Estimates, from a fitted model

# ML-estimated volume modulus [GPa]; ML-estimated total thermal conductivity [W/(m K)]; ML-estimated average atomic volume [Å³ per atom]; ML-estimated formation enthalpy [eV/atom]; ML-estimated melting temperature [kelvin]
Gd6MoO12: 142 1.8 14.04 -3.46 2183
Gd2MnSe4: 61 1.5 26.4 -1.72 1698
Y0.9Hf0.4F3.1: 77 2.0 14.12 -3.96 1353
Ti0.56V0.44: 122 12 15.88 -0.01 1534
Cd3IBr7: 17.0 0.44 31.4 -0.87 677
Zn0.08Cd0.92Te: 41.8 2.8 32.9 -0.51 1278
Ba2Mg2Ti3O10: 122 1.8 12.38 -3.30 1739
CaCl6: 9.7 1.2 28.5 -1.19 361
Ta2Ho6Se3Fe2O14: 140 1.9 14.10 -3.05 1928
CaZn(CO3)2: 98 3.1 10.60 -2.10 1248
CaP4: 46.5 3.1 21.1 -0.60 1152
Ca(ClO3)2: 24.6 2.2 14.90 -0.84 600
Ge2Mn2Zr: 120 6.3 15.70 -0.51 1700
Tl6WBr4O4: 20.2 0.45 26.3 -1.14 721
MnGa2: 79 12 15.93 -0.19 1073
ZrAsO: 139 4.8 15.43 -2.25 1888
Co2Cu: 163 100 11.32 0.06 1453
ZrCoCu: 140 15 14.67 -0.27 1340
Al9Mo: 95 20 16.41 -0.17 1252
Cu4B5.95Bi0.05O13 (I-43m): 174 11 9.13 -2.08 1482
Nb2Se9: 21.4 1.7 25.4 -0.53 870
Sr3AsP2: 47.3 1.7 28.9 -1.18 1553
CaZnAsF (P4/nmm): 66 2.6 17.73 -2.00 1507
YNiP: 117 15 16.86 -1.28 1818
Cr1.2Fe1.8O4: 167 7.5 10.57 -1.97 1932
KSc0.995Cr0.005GeO4 (Pnma): 85 2.9 14.36 -2.76 1669
CoIn4: 67 18 22.3 -0.06 724
Cr0.893Fe0.047O: 166 6.7 10.24 -2.00 2009
NaEu(FeAs)4: 56 2.2 17.85 -0.49 1335
La4S3O4: 89 3.3 19.73 -3.20 1935
Zr6V5: 105 11 18.90 -0.04 1524
Mo3Sb5.6Te1.4: 111 3.9 22.5 -0.16 1484